Estimates, from a fitted model

# ML-estimated heat conductivity [W/(m K)]; ML-estimated Debye temperature θ_D [K]; ML-estimated coefficient of linear thermal expansion [ppm/K]; ML-estimated average atomic volume [Å³]; ML-estimated shear modulus [GPa]
Sr3.84Ca0.16ErB3O10 (space group Cm) | 1.55, 420, 9.5, 13.4, 42
H0.04Gd0.96Cl3 | 1.32, 220, 22.1, 24, 16
AlSiS3 (space group R-3) | 3.93, 330, 11.5, 19.7, 24
Y5Er3O12 | 7.1, 440, 8.2, 14.8, 68
Zn0.92Mg0.08Se | 5.9, 270, 7.9, 23, 27
Li3Au2I6Cl3 | 0.63, 130, 34.2, 29, 7.2
AlInS3 | 1.40, 270, 10.4, 23, 19
TlAg9Se5 | 0.194, 150, 21.9, 22, 13
In0.4TlGa0.6Se2 (space group I-42d) | 0.446, 160, 9.0, 27, 15
InTe3S | 0.63, 170, 16.2, 30, 14
Sc1.11Yb0.89Si2O7 | 5.0, 570, 4.0, 12.0, 70
CeGe3N5 | 8.8, 510, 6.0, 12.9, 80
NbPr3Se2O4F2 | 1.66, 320, 10.8, 16.9, 48
MnScKO3 | 3.16, 470, 11.8, 13.6, 51
Mg2Ge0.67Si0.33 | 3.85, 500, 14.0, 22, 47
Rh7TbO12 | 7.9, 450, 7.7, 10.6, 80
PrNaS2 | 2.54, 290, 17.6, 24, 27
OsRbK2Br7 | 0.55, 120, 35.0, 33, 5.7
Mn1.99V0.01Sb (space group P4/nmm) | 4.89, 220, 35.8, 17.9, 21
TbNaK2Br6 (space group Fm-3m) | 0.67, 150, 34.0, 34, 8
Ga2Mg3Ge3O12 | 4.32, 590, 7.1, 10.3, 77
LiLu(MoO4)2 | 2.82, 340, 10.7, 12.5, 34
Mg2Cd5S7 | 4.76, 240, 4.3, 24, 18
GaLa3O6 | 2.80, 380, 10.4, 15.8, 49
PbPdF4 | 1.52, 210, 15.8, 15.7, 18
AgY0.2Bi0.8SeO | 0.54, 210, 17.3, 19.1, 28
Pr2In8PN9 | 6.6, 360, 7.1, 16.3, 56
Sn5Zn3K2As8 | 1.48, 210, 16.6, 26, 20
Cu2AlLu2 (space group Immm) | 21.7, 230, 14.3, 19.1, 32
BiBeK | 6.3, 220, 21.1, 29, 20
Co5Sm3O12 | 5.4, 490, 8.5, 11.1, 80
Rb3ClO5 | 0.78, 200, 42.3, 19.1, 9